HfRuZnGe (C2/m) / ML-r²SCAN+rVV10 / predicted band gap 0.0 eV